These calculated values have been blurred a little, so none is exact.

For a system consisting of Sb_As or Sb_P at the In0.5Ga0.5As/InP(001) interface (1.43×10¹⁴ per cm²), the approximate HSE06 change in band lineup (In0.5Ga0.5As minus InP) is 0.0 eV.
The approximate HSE06 data give the complex binding energy (positive = bound) for (C(O)-C(Si))²⁺ from C(O)²⁺ + C(Si)⁰ for C(O)–C(Si) in α-quartz silicon dioxide (#154) as 3.79 eV.
Entry for R3m GeTe(11-20) on Fm-3m MgO(100): approximate r²SCAN+rVV10 with HSE06 band edges VBO (GeTe − MgO) = about 1.87 eV.
Approximate r²SCAN ΔEm for migration in the (1 0 0) plane for Mn migration by the interstitial mechanism in HfO2 (P21/c, monoclinic, charge +3, unpaired electrons: 4): about 3.08 eV.
Q: What is the approximate HSE06 relative energy E_rel at the germanium site in the 1st atomic plane of Si0.75Ge0.25 (main interface site taken as zero) for N in place of Ge or Si at the interface of Si0.75Ge0.25 on Si(110) (1.19×10¹⁴ per cm²) (remark: another sort of site lies lower; the alloy is an ordered stand-in)? A: 0.00 eV.
For the Mo(Ga) defect in β-gallia (#12), the (1+/0) donor level above the valence band expected from approximate r²SCAN is about 3.1 eV.
Using approximate r²SCAN (VASP, relaxed), we find that the change in electron Schottky barrier height for the boron impurity occupying silicon site 3 in plane 4, surrounded by 4 Si, at an amorphous Ti0.50Si0.50 contact on silicon (sample 6) is about 0.65 eV.
We report the approximate r²SCAN change in band lineup (In0.5Al0.5As minus In0.5Ga0.5As) for interstitial Cl at the In0.5Al0.5As/In0.5Ga0.5As(001) interface (1.44×10¹⁴ per cm²) as about -0.05 eV.
Next is WTeSe on HfSe2, where approximate r²SCAN+rVV10 with HSE06 band edges puts the CBO (WTeSe − HfSe2) at 0.6 eV.
In this work, the (1+/1−) transition level below the conduction band for Ge on Y's site next to a vacancy of O in cubic Y2O3 (Ia-3) at the approximate HSE06 level is 1.75 eV.
The value we adopt for the approximate r²SCAN with HSE06 band edges p-SBH of LaTe on 4H-SiC(0001) (remark: this method failed its lab check) is about 1.61 eV.
For a system consisting of Ge(Y)–O(i) in cubic yttrium(III) oxide, the approximate HSE06 complex binding energy (positive = bound) for neutral pair from neutral constituents is 2.17 eV.
Going by approximate HSE06, the complex binding energy (positive = bound) for neutral pair from neutral constituents for Al(Ga)–N(i) in gallium(III) nitride should be about -0.20 eV.
The table lists the approximate r²SCAN E_seg,min for Ag alloyed with Sb (T = 600 K) as about -0.4 eV.
As for Al(Si)–C(i) in 4H-carborundum (#186), the complex binding energy (positive = bound) for neutral pair from neutral constituents with approximate HSE06 comes out at about 1.8 eV.
For diffusion of the As(P)-V(P) complex in indium(III) phosphide (singly positive), approximate HSE06 gives the Em (3D) as about 2.46 eV.
Approximate r²SCAN | K(Sn)–Na(Sn) in alpha-stannous oxide (#129) | complex binding energy (positive = bound) for (K(Sn)-Na(Sn))²⁻ from K(Sn)¹⁻ + Na(Sn)¹⁻ | -0.1 eV
